Rough figures, taken from calculations and perturbed at random

zinc-blende GaAs in #216, In–Si defect pair (In_Ga–Si_As) by approximate HSE06 (remark: In_Ga–Si_As(0) may not be converged) -> binding energy of the complex (energy cost of separating the pair) for (In_Ga–Si_As)[0] from In_Ga[0] + Si_As[-] + h⁺ -0.27 eV
hexagonal La2O3 in P-3m1, Y on La's site next to a vacancy of La by approximate HSE06 -> binding energy of the complex (energy cost of separating the pair) for (Y_La–V_La)[3-] from Y_La[0] + V_La[3-] 0.21 eV
wurtzite GaN in #186, S–Si defect pair (S_N–Si_Ga) by approximate HSE06 -> binding energy of the complex (energy cost of separating the pair) for (S_N–Si_Ga)[2+] from S_N[+] + Si_Ga[+] -0.77 eV
α-quartz SiO2, P–O defect pair (P_Si–O_i) by approximate HSE06 -> (+/0) CTL above the VBM 2.89 eV
monoclinic HfO2 in #14, S–Y defect pair (S_O–Y_Hf) by approximate HSE06 (remark: a level of S_O–Y_Hf may be missing) -> (3+/+) CTL above the VBM 1.65 eV
sinoite (Si2N2O), C–O defect pair (C_N–O_N) by approximate HSE06 (remark: C_N–O_N(0) has rearranged away from the named sites) -> (+/0) CTL above the VBM 1.51 eV
C in #227, P–C defect pair (P_C–C_i) by approximate HSE06 (remark: P_C–C_i(+1) is lower with its parts further apart) -> binding energy of the complex (energy cost of separating the pair) for (P_C–C_i)[+] from P_C[+] + C_i[0] 0.67 eV
h-BN, vacancy–H defect pair (V_B–H_i) by approximate HSE06 (remark: v_B can rearrange into a lower defect) -> binding energy of the complex (energy cost of separating the pair) for neutral defects 4.92 eV
4H-SiC, B dopant on a C site adjacent to a vanadium dopant on a Si site by approximate HSE06 -> binding energy of the complex (energy cost of separating the pair) for neutral defects 0.83 eV
monoclinic ZrO2 in #14, Hf–O defect pair (Hf_Zr–O_i) by approximate HSE06 -> (2+/0) CTL above the VBM 1.6 eV
copper oxide Cu2O in #224, Cl–Mg defect pair (Cl_O–Mg_Cu) by approximate HSE06 (remark: Cl_O–Mg_Cu(0) can rearrange into a lower defect; Cl_O–Mg_Cu can rearrange into a lower defect) -> (+/0) CTL above the VBM 1.06 eV
molybdenite (MoS2) in #194, F–Se defect pair (F_S–Se_S) by approximate HSE06 (remark: F_S–Se_S(-1) has its parts in two layers) -> binding energy of the complex (energy cost of separating the pair) for (F_S–Se_S)[-] from F_S[-] + Se_S[0] -0.03 eV
α-Al2O3 in #167, N–Si defect pair (N_O–Si_Al) by approximate HSE06 (remark: N_O–Si_Al(+4) may not be converged) -> (4+/3+) CTL above the VBM 0.72 eV
Si in #227, diffusion of interstitial Ti, diamond-cubic, neutral, unpaired electrons: 2 by approximate r2SCAN -> migration energy (Em) for three-dimensional transport 1.61 eV
aluminum nitride AlN in #186, diffusion of interstitial P, wurtzite, -1 charge state by approximate HSE06 -> migration energy (Em) for three-dimensional transport 1.78 eV
Cu in Fm-3m, Ti migration by the vacancy mechanism, fcc, on Cu's site, paired with a vacancy of Cu by approximate r2SCAN -> migration energy (Em) for three-dimensional transport 1.1 eV
GeO2 in #152, diffusion of interstitial Ru, α-quartz, +2 charge state, unpaired electrons: 2 by approximate r2SCAN (remark: If the spin changes on the way, to 4 unpaired electrons, the barrier in r2SCAN could be as low as 0.44 eV; If the spin changes on the way, to 4 unpaired electrons, the barrier in HSE06 could be as low as 0.42 eV) -> ΔEm ([0 0 1] direction) 0.8 eV
cubic In2O3, Ge–Zn defect pair (Ge_In–Zn_In) by approximate HSE06 -> (+/0) CTL above the VBM 0.13 eV
cubic AlAs, O–Te defect pair (O_As–Te_As) by approximate HSE06 -> binding energy of the complex (energy cost of separating the pair) for p-type limit, EF = Ev -0.49 eV
wurtzite ZnO in #186, Cl–Sn defect pair (Cl_O–Sn_Zn) by approximate HSE06 -> binding energy of the complex (energy cost of separating the pair) for EF = Ev + Eg/2 -1.04 eV
β-Si3N4, C–Hf defect pair (C_N–Hf_Si) by approximate HSE06 (remark: some electrons of C_N–Hf_Si(-2) may be the host's own) -> binding energy of the complex (energy cost of separating the pair) for (C_N–Hf_Si)[2-] from C_N[-] + Hf_Si[-] -0.46 eV
cadmium telluride CdTe in #216, diffusion of interstitial O, zinc-blende, -2 charge state by approximate HSE06 (remark: The lowest form's or the saddle's largest moves, in the smaller cell and then in HSE06, add up to over 0.8 Å, so HSE06's value is less sure) -> migration energy (Em) for three-dimensional transport 1.87 eV
calcium fluoride CaF2 in #225, Ca vacancy by approximate HSE06 (remark: the host may rearrange around v_Ca(0)) -> (0/-) CTL above the VBM 1.69 eV
CuAu-I ordered InGaAs2, Te–H defect pair (Te_As–H_i), an ordered alloy by approximate HSE06 -> binding energy of the complex (energy cost of separating the pair) for (Te_As–H_i)[2+] from Te_As[+] + H_i[+] -0.58 eV